Predictions of a model fitted to DFT for materials that may not exist (not calculations)

[ML-r2SCAN+rVV10] a-In₀.₅₂W₀.₂₈Zn₀.₂O₁.₈₂ (remark: a learned potential made the glass): mass density (ρ) = 6.73 g/cc
[ML-r2SCAN+rVV10] a-Al₀.₇₃La₀.₂₁Hf₀.₀₆O₁.₅₃ (remark: a learned potential made the glass): mass density (ρ) = 4.45 g/cc
[ML-r2SCAN+rVV10] a-Ge₀.₆₆Te₀.₀₃Se₀.₃₁ (remark: a learned potential made the glass): mass density (ρ) = 4.98 g/cc
[ML-r2SCAN+rVV10] a-Ba₀.₄Te₀.₁₇Se₀.₄₃ (remark: a learned potential made the glass): mass density (ρ) = 5.19 g/cc
[ML-r2SCAN+rVV10] amorphous Ge24In15Se61 (remark: a learned potential made the glass): mass density (ρ) = 4.82 g/cc
[ML-DFT-r2SCAN] amorphous Fe₀.₅₅Ta₀.₁₉Zr₀.₁₂Si₀.₁₄ alloy (remark: a learned potential made the glass): mass density (ρ) = 9.31 g/cc
[ML-r2SCAN+rVV10] a-Ta₀.₅₈Zr₀.₂₇Hf₀.₁₅O₂.₂₉ (remark: a learned potential made the glass): mass density (ρ) = 7.43 g/cc
[ML-r2SCAN+rVV10] a-Si₀.₅₃Mg₀.₃₉Zr₀.₀₈O₁.₆₁ (remark: a learned potential made the glass): mass density (ρ) = 2.92 g/cc
[ML-r2SCAN+rVV10] a-Zn₀.₇₄Ti₀.₁₄Al₀.₁₂O₁.₂ (remark: a learned potential made the glass): mass density (ρ) = 4.98 g/cc
[ML-r2SCAN+rVV10] a-Y₀.₄₈Al₀.₂Ti₀.₂B₀.₁₂O₁.₆ (remark: a learned potential made the glass): mass density (ρ) = 4.34 g/cc
[ML-r2SCAN+rVV10] amorphous In47Si41B12 oxide (remark: a learned potential made the glass): mass density (ρ) = 4.44 g/cc
[ML-r2SCAN+rVV10] a-Zr₀.₅₃Te₀.₄₇O₂ (remark: a learned potential made the glass): mass density (ρ) = 5.30 g/cc